Na2HgSe2(H2O)2 -> ML-estimated band gap: 1.7 eV

Mg2S4Si -> ML-estimated elastic constant C44: 27.9 GPa

Na6VS5I -> ML-estimated band gap: 2.2 eV

Nd14Ag3Sb6O36 -> ML-estimated atomic volume: 14.01 Å³

Mn₂O -> ML-estimated highest phonon frequency: 13.3 THz

Ce₂O₂₃Pb₆SSm₆ -> ML-estimated bulk modulus: 89 gigapascals

KLiSeO4 -> ML-estimated elastic stiffness constant C13: 33 gigapascals

BaO20Zr11 -> ML-estimated band gap: 2.2 eV